{"compound": "francium potassium gadolinium bromide Fr2KGdBr6", "space_group": "No. 225", "method": "ML-HSE06", "estimated least direct gap [eV]": 5.45}
{"compound": "Mg6In2Ga2BiRh", "space_group": "No. 115", "method": "ML-r²SCAN", "reflectance (650 nm) [%]": 70.4}
{"compound": "Ba-Cu-Au compound BaCu9Au4", "space_group": "No. 140", "method": "ML-r²SCAN", "interband ε2 (2 eV)": 12.0}
{"compound": "yttrium niobium germanide Y2Nb3Ge4", "space_group": "No. 92", "method": "ML-r²SCAN", "volume [Å³ per atom]": 18.8}
{"compound": "Rb3ClF2", "space_group": "Immm", "method": "ML-r²SCAN+rVV10 shifted to the HSE06 gap", "refractive index at 589 nm (along c)": 1.49}
{"compound": "BaB4Te7", "space_group": "No. 31", "method": "ML-r²SCAN", "largest longitudinal d [pC/N]": 3.4}
{"compound": "tungsten disilicide (001)/HoRh (110)", "method": "ML-r²SCAN+rVV10", "contact potential [eV]": 0.88}
{"compound": "holmium rhodium silicide HoRhSi", "space_group": "No. 62", "method": "ML-r²SCAN", "mean interband ε2 from 800 to 2500 nm": 27.2}